This document contains no calculations or measurements, only machine-learned estimates of what each named method would give. Some random noise has been added.

The ML-predicted HSE06 functional places the cumulative binding energy for the GaS2V cluster in silicon (remark: all defects neutral) at 6.7 eV.
What does ML-predicted HSE06 give for the interstitial trapping energy (energy before capture minus energy after, neutral charge states throughout) of the defect in silicon made by adding F at an interstitial site to a cluster of two N substituted next to a vacancy? 2.8 eV.
Method: ML-predicted HSE06; property: defect-pair binding energy; structure: the W interstitial and a single Sc interstitial side by side in silicon (remark: all defects neutral); value: about 0.82 eV.
Q: What is the ML-predicted HSE06 neutral complex binding energy for a single Mg atom replacing Ge in the first coordination shell of Zr at a site normally held by Si in SiGe, ordered as zinc blende (the real alloy is random)? A: 1.9 eV.
